ML-r2SCAN with HSE06 band edges gives the HfPd3/AlGaSb2(001) interface (remark: this method failed a lab check) an electron barrier of 0.53 eV.

ML-r2SCAN with HSE06 band edges gives the ScNi/cadmium telluride (001) interface (remark: this method failed a lab check) an electron barrier of 0.18 eV.

ML-r2SCAN with HSE06 band edges predicts that the titanium monoselenide/4H-SiC(000-1) interface (remark: this method failed a lab check) has an electron barrier of 1.52 eV.

ML-r2SCAN with HSE06 band edges predicts that the Nb3In/β-Ga2O3(-201) interface (remark: this method failed a lab check) has an electron barrier of -0.03 eV.

ML-r2SCAN with HSE06 band edges predicts that the Ni2In/zinc oxide (10-10) interface (remark: this method failed a lab check) has an electron barrier of 0.07 eV.

ML-r2SCAN with HSE06 band edges predicts that the cobalt distannide/Ga2AsSb(110) interface (remark: this method failed a lab check) has an electron barrier of 0.20 eV.

ML-r2SCAN with HSE06 band edges gives the TiCu/AlGaN2(0001) interface (remark: this method failed a lab check) an electron barrier of 1.20 eV.

ML-r2SCAN with HSE06 band edges gives the PtZn/In2AsP(001) interface (remark: this method failed a lab check) an electron barrier of -0.03 eV.

ML-r2SCAN with HSE06 band edges gives the NiZn/silicon(100) interface (remark: this method failed a lab check) an electron barrier of 0.48 eV.

ML-r2SCAN with HSE06 band edges gives the tungsten monoboride/H-terminated diamond(110) interface (remark: this method failed a lab check) an electron barrier of 4.91 eV.

ML-r2SCAN with HSE06 band edges predicts that the Ti3Ga/O-terminated diamond(100) interface (remark: this method failed a lab check) has an electron barrier of 2.86 eV.

ML-r2SCAN with HSE06 band edges gives the TiCu2Al/gallium nitride (0001) interface (remark: this method failed a lab check) an electron barrier of 0.60 eV.

ML-r2SCAN with HSE06 band edges gives the Pd3Sn/gallium antimonide (100) interface (remark: this method failed a lab check) an electron barrier of 0.38 eV.

ML-r2SCAN with HSE06 band edges gives the Y3Si5/aluminum nitride (10-10) interface (remark: this method failed a lab check) an electron barrier of 2.32 eV.

ML-r2SCAN with HSE06 band edges gives the gadolinium hexaboride/silicon(110) interface, with segregated Pt (remark: this method failed a lab check; 4f levels left out) an electron barrier of 0.52 eV.

ML-r2SCAN with HSE06 band edges predicts that the ZrCu5/F-terminated diamond(110) interface (remark: this method failed a lab check) has an electron barrier of 0.68 eV.